Machine-learning estimates, not calculations

We ran ML-estimated HSE06 on a nearest-neighbor pair of Si replacing a Sn atom and substitutional Cl on the O sublattice in rutile SnO2 and found that its association energy for Cl_O(+2) + Si_Sn(+1) → Cl_O–Si_Sn(+3) is 0.34 eV.

When a complex of P on the Ge site and a Ta atom occupying a Ge site in quartz-type GeO2 is calculated with ML-estimated HSE06, the pair binding energy at total charge +1 is 0.41 eV.

When the V_O-F_i complex in β-Ga2O3 in C2/m is calculated with surrogate HSE06, the E_B (neutral) is 2.28 eV.

We ran ML-predicted HSE06 on the nearest-neighbour pair of substitutional As on the O site and the Mo_In substitutional defect in bixbyite In2O3 and found that its defect-pair binding energy for As_O(+5) + Mo_In(+3) → As_O–Mo_In(+8) is -3.62 eV.

When a complex of aluminum at a lanthanum site and substitutional tantalum on the lanthanum sublattice in hexagonal La2O3 is calculated with ML-predicted HSE06, the binding energy with pair and constituents neutral is 0.33 eV.

We ran ML-HSE06 on Nb on Si's site next to interstitial Ni in zinc-blende SiGe in F-43m (an ordered alloy) and found that its binding energy (positive if they attract) (Nb_Si(-1) + Ni_i(0) → Nb_Si–Ni_i(-1)) is 0.36 eV.

When the nearest-neighbour pair of Zr on the Al sublattice and an interstitial Cr atom in alpha-Al2O3 is calculated with estimated HSE06, the pair binding energy (Zr_Al(-1) + Cr_i(0) → Zr_Al–Cr_i(-1)) is 1.71 eV.

When a Pd atom occupying a Si site paired with S at a C site in 4H-SiC is calculated with ML-estimated HSE06, the binding energy with the Fermi level at the valence band's top is 0.42 eV.

We ran ML-predicted HSE06 on the nearest-neighbour pair of the W-on-B substitution and interstitial Cr in h-BN in P63/mmc and found that its charge-conserving binding energy for W_B(+1) + Cr_i(+1) → W_B–Cr_i(+2) is 0.06 eV.

We ran ML-estimated HSE06 on the P-on-As substitution and substitutional Ga on the As site side by side in ZB GaAs and found that its energy released by the reaction Ga_As(+1) + P_As(0) → Ga_As–P_As(+1) is 0.17 eV.

We ran ML-estimated HSE06 on a single Lu atom replacing Hf directly beside the Hf vacancy in monoclinic HfO2 and found that its binding energy (positive if they attract) (Fermi level at the conduction band's bottom) is -0.67 eV.

We ran ML-predicted HSE06 on a complex of substitutional Cu on the Hf sublattice and Zn in place of one Zr atom in HfZrO4 in Pc (an ordered alloy) and found that its binding energy for Cu_Hf(-1) + Zn_Zr(0) → Cu_Hf–Zn_Zr(-1) is 1.12 eV.

When a single K interstitial next to a single F interstitial in germanium is calculated with ML-predicted HSE06, the binding energy (positive if they attract) (F_i(-1) + K_i(+1) → F_i–K_i(0)) is 0.58 eV.

When a vacancy of Zn next to interstitial Li in wurtzite ZnO is calculated with ML-predicted HSE06, the binding energy of the neutral pair is 3.62 eV.

We ran ML-predicted HSE06 on a Hf atom occupying a Ga site paired with a F interstitial in wurtzite GaN and found that its binding energy (positive if they attract) (Fermi level at mid-gap) is 1.03 eV.

When a complex of Al at a W site and a P atom occupying a W site in 2H-WSe2 is calculated with ML-predicted HSE06, the binding energy (positive if they attract) (Al_W(-1) + P_W(-1) → Al_W–P_W(-2)) is 0.27 eV.

When the first-neighbour pair formed by Ga at a site normally held by Zr and an extra Cr atom between lattice sites in monoclinic ZrO2 in P21/c is calculated with ML-estimated HSE06, the binding energy of the pair in charge state +2 is 1.5 eV.

We ran estimated HSE06 on Re on the Si site beside a Ge_Si substitution in β-Si3N4 and found that its fixed-charge binding energy (q = 0) is 0.04 eV.

We ran estimated HSE06 on a nearest-neighbor pair of an O interstitial and the Al vacancy in cubic AlAs and found that its binding energy (positive if they attract) (v_Al(-1) + O_i(0) → v_Al–O_i(-1)) is 0.92 eV.

We ran estimated HSE06 on the nearest-neighbour configuration of the Si_Sr substitutional defect and a vacancy on the O sublattice in antiferrodistortive SrTiO3 and found that its complex binding energy, Si_Sr(0) + v_O(+2) → Si_Sr–v_O(+2) is 0.31 eV.

When the Li_Cd-P_Cd complex in zinc-blende CdTe is calculated with surrogate HSE06, the Fermi-level-dependent binding energy at the valence band's top is 0.41 eV.

When substitutional hafnium on the indium sublattice next to a vacant indium site in CuAu-type InGaAs2 (an ordered alloy) is calculated with ML-estimated HSE06, the stabilization energy of the pair in Hf_In(+1) + v_In(-2) + e⁻ → Hf_In–v_In(-2) is 0.77 eV.

We ran ML-HSE06 on B on Al's site next to In on Al's site in wurtzite AlN in P63mc and found that its binding energy of the neutral pair is 0.18 eV.

When one B atom in place of a host C atom adjacent to one Si atom in place of a host C atom in cubic diamond (C) is calculated with surrogate HSE06, the stabilization energy of the pair in B_C(-1) + Si_C(0) + h⁺ → B_C–Si_C(0) is 0.29 eV.